Properties predicted by machine learning for real and hypothetical materials:

Q: What does ML-r2SCAN+rVV10 give for Ac3Y2Te2PS5 [R3m]?
A: The shear modulus is 21 GPa.

Task: estimate the ML-r2SCAN result for rhombohedral Ag7 F18 Sn1 Te1 [R-3m].
Answer: B_0 54 GPa

Task: estimate the ML-r2SCAN result for Ca2CoCu3Ga4 [P-4m2].
Answer: formation energy per atom -0.3 eV/atom

Task: estimate the ML-HSE06 result for orthorhombic B3 Lu1 Mo1 Ni1 O9 [Cmcm].
Answer: estimated bandgap energy 2.1 eV